Surrogate-model predictions (not first-principles results):

ML-r2SCAN predicts that SiO2/HfO2 (amorphous, oxide dipole layer with B/Bi = 50/50) (remark: a learned potential made the glass; this method failed a lab check; the HfO2 is largely crystalline) has a gate threshold voltage shift of -0.603 V. ML-r2SCAN gives SiO2/HfO2 (amorphous, oxide dipole layer with Al/Sc = 75/25) (remark: a learned potential made the glass; this method failed a lab check; the HfO2 is largely crystalline) a gate threshold voltage shift of 0.070 V. ML-r2SCAN predicts that SiO2/HfO2 (amorphous, oxide dipole layer with P/W = 50/50) (remark: a learned potential made the glass; this method failed a lab check; the HfO2 is largely crystalline) has a gate threshold voltage shift of -0.353 V. ML-r2SCAN gives SiO2/HfO2 (amorphous, oxide dipole layer with Ba/Sn = 50/50) (remark: a learned potential made the glass; this method failed a lab check; the HfO2 is largely crystalline) a gate threshold voltage shift of -0.796 V. ML-r2SCAN gives amorphous SiO2/HfO2 with a mixed-oxide dipole layer (50% Be, 50% Ta, 10.9×10¹⁴ cations/cm²) (remark: a learned potential made the glass; this method failed a lab check; the HfO2 is largely crystalline) a gate threshold voltage shift of 0.017 V. ML-r2SCAN gives SiO2/HfO2 (amorphous, oxide dipole layer with B/Ge = 50/50) (remark: a learned potential made the glass; this method failed a lab check; the HfO2 is largely crystalline) a gate threshold voltage shift of -0.146 V. ML-r2SCAN predicts that amorphous SiO2/HfO2 with an oxide layer of 75% Ca and 25% Gd (remark: a learned potential made the glass; this method failed a lab check; the HfO2 is largely crystalline) has a gate threshold voltage shift of -0.781 V. ML-r2SCAN predicts that SiO2/HfO2 (amorphous, oxide dipole layer with Ag/V = 75/25) (remark: a learned potential made the glass; this method failed a lab check; the HfO2 is largely crystalline) has a gate threshold voltage shift of -0.843 V.